tetragonal BaPu2Cu2Si2Ge2 in I4/mmm, tetragonal was studied in ML-DFT-r2SCAN, where its electron-phonon resistivity at 300 K equals 94 μΩ-cm. Within ML-r2SCAN on a learned potential's paths, Pt migration by the vacancy mechanism in TiMnGaNi5Pt4 in F-43m (path: the easiest) is found to have an E_m of 1.83 eV.